Values estimated by a neural network for real and hypothetical materials:

- AlSeO₃Cl [Pnma, orthorhombic], (211) facet, from the bulk band edges: ML-HSE06 ionization energy 8.90 eV
- Ca₂NaClO₆ [P2₁/c, monoclinic], (011) facet, from the bulk band edges: ML-HSE06 ionization energy 5.77 eV
- NiSr4O5 [Pca21], (150) surface, from the bulk band edges: ML-HSE06 ionization energy 4.11 eV
- In₃F₈ [P2₁/c, monoclinic], (010) facet, from the bulk band edges: ML-r²SCAN+rVV10 ionization energy 6.63 eV
- Bi₆Ca₂BaO₁₂ [P2₁, monoclinic], (10-2) facet, from the bulk band edges: ML-r²SCAN ionization energy 4.85 eV
- CsTbO2 [R-3m], (01-15) surface, from the bulk band edges: ML-r²SCAN+rVV10 (remark: 4f levels left out) ionization energy 3.46 eV
- BiInCu₂Ti₂ [I-42d, tetragonal], (100) facet, from the bulk band edges: ML-r²SCAN ionization energy 4.25 eV
- BiBaKO₄ [P3, trigonal], (10-10) facet, from the bulk band edges: ML-HSE06 ionization energy 5.75 eV
- Bi₆GeTe₁₀ [R-3m, rhombohedral], (0001) facet, from the bulk band edges: ML-r²SCAN+rVV10 ionization energy 5.16 eV
- scandium fluoride (ScF₃) [P-3c1, trigonal], (10-10) facet, from the bulk band edges: ML-HSE06 ionization energy 11.96 eV
- K2Ni3S4 [Fddd], (001) surface, from the bulk band edges: ML-HSE06 ionization energy 3.94 eV
- VFeMgO₄ [Imma, orthorhombic], (110) facet, from the bulk band edges: ML-r²SCAN+U ionization energy 4.35 eV